Neither calculated nor measured, every value below is a machine-learned model's estimate of what the named method would find. Some random noise has been added.

Next is Cr(110) on NbO(110) (niobium monoxide type) with a sheet density of 2.7e14 H atoms per cm² between them (remark: this method has passed no lab check, and failed one on pairs that react), where ML-predicted r²SCAN+rVV10 puts the relaxed work of separation at 3.08 J/m².
Entry for a single S atom replacing Si in the interfacial region of ScGe/Si(001) (remark: an idealized interface): ML-predicted r²SCAN dopant segregation energy (positive if the dopant prefers the semiconductor interior to every interface site) = -4.36 eV.
When interstitial Ru at the TiNi<sub>2</sub>Ga/SiGe(001) interface (remark: an idealized interface) is treated with ML-predicted r²SCAN, the dopant segregation energy (best interface site relative to the semiconductor interior, negative if the interface is preferred) is -2.0 eV.
The binding energy (neutral pair from neutral constituents, positive = bound) obtained with ML-predicted HSE06 for an interstitial lithium atom neighboring selenium-site nitrogen in 2H-WSe$_{2}$ is 2.10 eV.
ML-predicted HSE06 binding energy Eb for neutral pair from neutral constituents (isolated defects minus complex) for a pair made of a substitutional oxygen dopant and palladium in an interstitial position in α-germanium: 1.5 eV.
At the ML-predicted HSE06 level, the binding energy (positive if they attract) (between neutral defects) for the complex formed by a zirconium dopant on a germanium site and a nitrogen dopant on a germanium site (ZrGe–NGe) in zinc blende Si0.5Ge0.5 (F-43m, No. 216, an ordered alloy) is 2.3 eV.
ML-predicted HSE06 puts the binding energy (positive if they attract) (between neutral defects) for a nearest-neighbor Fe_{Si}–Sb_{Si} pair in zinc-blende Si0.5Ge0.5 (chemically ordered alloy) at 1.5 eV.
With exchange and correlation described by ML-predicted HSE06, the binding energy (energy cost of separating the pair) for neutral defects for the F–Cu complex (F(Ge)–Cu(i)) in α-germanium is 2.1 eV.
If you need the best-site segregation energy for one Al atom in place of a host Ge atom located at the Ge(111)/WGe<sub>2</sub> (MoSi2 type) boundary (remark: an idealized interface), ML-predicted r²SCAN gives -0.81 eV.
Q: What is the ML-predicted HSE06 pair binding energy for neutral defects (energy released on pairing) for a complex of an interstitial Ti atom and a S monovacancy in tungstenite (WS2) (P6_3/mmc)? A: about 2.1 eV.
For reference, the ML-predicted HSE06 pair binding energy for neutral defects (energy cost of separating the pair) for a complex of S substituting for As and interstitial Fe in cubic boron arsenide is 1.1 eV.
In the case of an overlayer of Bi(0001) on TaN-terminated TaN(10-11) (tungsten carbide structure) with 3.0e14 B atoms per square centimetre at the buried interface (remark: not checked against measurements), the work of separation (relaxed, with the impurity staying on whichever surface gives the lower energy) from ML-predicted r²SCAN is about 0.8 J/m².
Here the attachment energy (one extra neutral interstitial joining a neutral cluster, positive if bound) for the B_i defect bound to a vacancy decorated with two Bi on adjacent substitutional sites in diamond-cubic germanium is given by ML-predicted HSE06 as 3.5 eV.
The complex binding energy (neutral pair from neutral constituents, positive = bound) for a nearest-neighbor As$_{Si}$–W$_{Ge}$ pair in zinc blende Si$_{0.5}$Ge$_{0.5}$ (F$\bar{4}$3m, cubic, compositionally ordered alloy), according to ML-predicted HSE06, is 1.6 eV.
Estimated pairing energy for neutral pair from neutral constituents (positive if bound) for a defect pair of a substitutional N impurity at the O site and an interstitial Co atom in cubic Y2O3 (ML-predicted HSE06): about 4.3 eV.
The ML-predicted HSE06 pair binding energy (neutral pair from neutral constituents, positive if bound) for a B-for-Hf substitution neighboring an interstitial Ta atom in monoclinic HfO2 (P21/c) is 6.7 eV.
Evaluating the separation energy per unit area (after relaxation, impurity kept on the side that minimizes the energy) for a layer of Al(001) on a substrate of Al<sub>2</sub>O<sub>3</sub>(0001) (corundum structure) with 0.67 ML of S sandwiched between them (remark: not checked against measurements) with ML-predicted r²SCAN gives 0.8 J/m².
